{"formula": "interface of AlGaAs (Al fraction 0.625) with Al0.375Ga0.625P0.5Sb0.5 on Si(001)", "xc": "ML-HSE06 with spin–orbit coupling", "remark": "this method failed a lab check", "electron barrier from the first layer into the second [eV]": -0.06}
{"formula": "interface of In0.625Ga0.375As0.5625P0.4375 with indium phosphide on In0.5Al0.5As0.375P0.625(001)", "xc": "ML-HSE06 with spin–orbit coupling", "remark": "this method failed a lab check", "electron barrier from the first layer into the second [eV]": 0.12}
{"formula": "interface of indium antimonide with InAs0.375P0.5Sb0.125 on InAs(001)", "xc": "ML-HSE06 with spin–orbit coupling", "remark": "this method failed a lab check", "electron barrier from the first layer into the second [eV]": -0.51}
{"formula": "interface of InGaAs (In fraction 0.4375) with GaAsSb (Sb fraction 0.9375) on InP(001)", "xc": "ML-HSE06 with spin–orbit coupling", "remark": "this method failed a lab check", "electron barrier from the first layer into the second [eV]": 0.80}
{"formula": "interface of aluminum arsenide with In0.1875Al0.8125As0.625P0.375 on AlAs0.4375Sb0.5625(001)", "xc": "ML-HSE06 with spin–orbit coupling", "remark": "this method failed a lab check", "electron barrier from the first layer into the second [eV]": -0.01}
{"formula": "interface of SiGe (Ge fraction 0.03125) with SiGe (Ge fraction 0.46875) on Si0.5Ge0.5(001)", "xc": "ML-HSE06 with spin–orbit coupling", "remark": "this method failed a lab check", "electron barrier from the first layer into the second [eV]": 0.40}
{"formula": "interface of AlAsP (P fraction 0.625) with AlGaAs (Al fraction 0.9375) on GaAs(001)", "xc": "ML-HSE06 with spin–orbit coupling", "remark": "this method failed a lab check", "electron barrier from the first layer into the second [eV]": 0.33}
{"formula": "In0.1875Al0.8125As/In0.4375Al0.5625P0.4375Sb0.5625 on GaSb(001)", "xc": "ML-HSE06 with spin–orbit coupling", "remark": "this method failed a lab check", "electron barrier from the first layer into the second [eV]": 0.27}
{"formula": "interface of gallium arsenide with In0.4375Al0.5625As0.1875P0.8125 on GaAs(001)", "xc": "ML-HSE06 with spin–orbit coupling", "remark": "this method failed a lab check", "electron barrier from the first layer into the second [eV]": 0.15}
{"formula": "CdTe/Hg0.375Cd0.625Te on Hg0.3125Cd0.6875Te(001)", "xc": "ML-HSE06 with spin–orbit coupling", "remark": "this method failed a lab check", "electron barrier from the first layer into the second [eV]": -0.47}
{"formula": "interface of GaAsP (P fraction 0.0625) with InAsP (P fraction 0.5625) on GaAs(110)", "xc": "ML-HSE06 with spin–orbit coupling", "remark": "this method failed a lab check", "electron barrier from the first layer into the second [eV]": -0.30}
{"formula": "interface of InAlAs (In fraction 0.625) with In0.25Al0.75As0.25Sb0.75 on In0.875Al0.125As(001)", "xc": "ML-HSE06 with spin–orbit coupling", "remark": "this method failed a lab check", "electron barrier from the first layer into the second [eV]": 0.86}
{"formula": "interface of aluminum phosphide with In0.375Al0.625As0.5Sb0.5 on GaAs(001)", "xc": "ML-HSE06 with spin–orbit coupling", "remark": "this method failed a lab check", "electron barrier from the first layer into the second [eV]": 0.42}
{"formula": "interface of In0.0625Al0.0625Ga0.875P with InAlP (In fraction 0.0625) on AlAs0.5625P0.4375(001)", "xc": "ML-HSE06 with spin–orbit coupling", "remark": "this method failed a lab check", "electron barrier from the first layer into the second [eV]": -0.37}
{"formula": "interface of AlGaAs (Al fraction 0.375) with AlAsP (P fraction 0.4375) on GaP(001)", "xc": "ML-HSE06 with spin–orbit coupling", "remark": "this method failed a lab check", "electron barrier from the first layer into the second [eV]": -0.44}
{"formula": "Si0.15625Ge0.84375/Si on AlAs0.875P0.125(110)", "xc": "ML-HSE06 with spin–orbit coupling", "remark": "this method failed a lab check", "electron barrier from the first layer into the second [eV]": -0.47}
{"formula": "interface of InAlSb (In fraction 0.25) with aluminum antimonide on GaSb(110)", "xc": "ML-HSE06 with spin–orbit coupling", "remark": "this method failed a lab check", "electron barrier from the first layer into the second [eV]": 0.06}
{"formula": "interface of In0.3125Al0.6875As0.125P0.875 with In0.125Al0.625Ga0.25As on InP(001)", "xc": "ML-HSE06 with spin–orbit coupling", "remark": "this method failed a lab check", "electron barrier from the first layer into the second [eV]": 0.23}
{"formula": "interface of Si0.46875Ge0.5Sn0.03125 with tin on Ge(110)", "xc": "ML-HSE06 with spin–orbit coupling", "remark": "this method failed a lab check", "electron barrier from the first layer into the second [eV]": -0.06}
{"formula": "interface of InGaAs (In fraction 0.6875) with InAsP (P fraction 0.5625) on InP(001)", "xc": "ML-HSE06 with spin–orbit coupling", "remark": "this method failed a lab check", "electron barrier from the first layer into the second [eV]": 0.20}
{"formula": "interface of InGaAs (In fraction 0.5) with AlGaSb (Al fraction 0.75) on GaSb(001)", "xc": "ML-HSE06 with spin–orbit coupling", "remark": "this method failed a lab check", "electron barrier from the first layer into the second [eV]": 1.31}
{"formula": "interface of SiGe (Ge fraction 0.25) with CdMgS (Cd fraction 0.6875) on In0.25Al0.75As(001)", "xc": "ML-HSE06 with spin–orbit coupling", "remark": "this method failed a lab check", "electron barrier from the first layer into the second [eV]": 0.19}
{"formula": "interface of ZnCdSe (Zn fraction 0.5) with In0.3125Al0.6875As0.5625Sb0.4375 on InP(001)", "xc": "ML-HSE06 with spin–orbit coupling", "remark": "this method failed a lab check", "electron barrier from the first layer into the second [eV]": 0.81}
{"formula": "In0.4375Ga0.5625As0.9375Sb0.0625/In0.4375Al0.375Ga0.1875As0.75Sb0.25 on GaSb(001)", "xc": "ML-HSE06 with spin–orbit coupling", "remark": "this method failed a lab check", "electron barrier from the first layer into the second [eV]": 0.48}
{"formula": "interface of In0.3125Al0.6875As0.6875P0.1875Sb0.125 with InAsP (P fraction 0.625) on In0.75Ga0.25P(001)", "xc": "ML-HSE06 with spin–orbit coupling", "remark": "this method failed a lab check", "electron barrier from the first layer into the second [eV]": -0.70}
{"formula": "interface of MgSTe (Te fraction 0.875) with CdS0.1875Se0.125Te0.6875 on CdSe0.25Te0.75(110)", "xc": "ML-HSE06 with spin–orbit coupling", "remark": "this method failed a lab check", "electron barrier from the first layer into the second [eV]": -1.17}
{"formula": "interface of In0.875Al0.0625Ga0.0625Sb with indium antimonide on InSb(001)", "xc": "ML-HSE06 with spin–orbit coupling", "remark": "this method failed a lab check", "electron barrier from the first layer into the second [eV]": -0.03}
{"formula": "interface of In0.3125Al0.625Ga0.0625P with InAlP (In fraction 0.8125) on Al0.875Ga0.125As(001)", "xc": "ML-HSE06 with spin–orbit coupling", "remark": "this method failed a lab check", "electron barrier from the first layer into the second [eV]": 0.07}
{"formula": "Al0.125Ga0.875As0.8125P0.1875/ZnS0.5625Se0.4375 on ZnS(110)", "xc": "ML-HSE06 with spin–orbit coupling", "remark": "this method failed a lab check", "electron barrier from the first layer into the second [eV]": 0.17}
{"formula": "interface of In0.125Al0.8125Ga0.0625As with Hg0.3125Zn0.6875S0.5Se0.5 on AlP0.625Sb0.375(001)", "xc": "ML-HSE06 with spin–orbit coupling", "remark": "this method failed a lab check", "electron barrier from the first layer into the second [eV]": -0.82}
{"formula": "interface of Al0.75Ga0.25As0.375P0.4375Sb0.1875 with InGaAs (In fraction 0.0625) on GaAs(110)", "xc": "ML-HSE06 with spin–orbit coupling", "remark": "this method failed a lab check", "electron barrier from the first layer into the second [eV]": -0.14}
{"formula": "interface of MgSSe (Se fraction 0.5625) with GaAsSb (Sb fraction 0.8125) on InAs(001)", "xc": "ML-HSE06 with spin–orbit coupling", "remark": "this method failed a lab check", "electron barrier from the first layer into the second [eV]": -0.51}